Within ML-r2SCAN, non-crystalline Al19.3Si14B4.5O59.1N3.1 (remark: a learned potential made the glass) is found to have a static dielectric constant of 6.0.
Within ML-r2SCAN+rVV10, two-layer YCI (remark: this method failed a lab check) is found to have a work of separation of 0.24 J/m².
non-crystalline aluminum barium oxide (Al0.66Ba0.34O1.33) was studied in ML-r2SCAN+rVV10 (remark: a learned potential made the glass), where its Young's modulus equals 72 GPa.
Within ML-r2SCAN, cuspidine (Ca4Si2O7F2) is found to have a static permittivity of 9.
Within ML-HSE06 + SOC, In0.8125Al0.1875P/Hg0.1875Zn0.6875Mg0.125Se on In0.375Al0.625As(001) (remark: this method failed a lab check) is found to have a hole barrier from the first layer into the second of 0.2 eV.
Within ML-r2SCAN, non-crystalline Ge-Bi-As (31 at.% Bi and 28 at.% As, balance Ge) (remark: a learned potential made the glass) is found to have a static dielectric constant of 30.
Ra2IrTaO6 (C2/m) was studied in ML-r2SCAN, where its electronic permittivity equals 5.8.
Within ML-r2SCAN+rVV10, Rh(001) on Zr-ended Zr2SnC(0001) (211 MAX structure) (remark: this method failed a lab check) is found to have a work of separation of 5.8 J/m².
AgBiSbTe3 (Imm2) was studied in ML-HSE06 with spin-orbit coupling, where its estimated band gap equals 0.0 eV.
Ge in dilute solid solution in Hf (No. 194) was studied in ML-r2SCAN, where its heat of solution from its element equals -0.6 eV.
TaZn5 (Cmmm) was studied in ML-r2SCAN, where its bulk modulus equals 126 GPa.
Si12H9SeClO5 (No. 2) was studied in ML-r2SCAN+rVV10, where its hole mass equals 2.7 m_e.
A B substitutional on O (B_O) in BaSnSi3O9 (No. 188) (in the growth limit that most favours this defect) was studied in ML-r2SCAN with HSE06 band edges (remark: further charges may be stable), where its formation energy with Fermi level in mid gap equals 5.1 eV.
non-crystalline S-Sb-Si (13 at.% Sb and 8 at.% Si, balance S) was studied in ML-HSE06 (remark: a learned potential made the glass), where its estimated gap without tail states equals 2.5 eV.
Within ML-r2SCAN, crystalline Ta3Zr on top of amorphous HfO2 (remark: a learned potential made the glass; this method failed a lab check) is found to have an effective work function of 3.7 eV.
Within ML-r2SCAN+rVV10 with HSE06 band edges, the RhTe2–1L-MoSSe (S side down) interface (remark: this method failed a lab check) is found to have an electron barrier of 0.6 eV.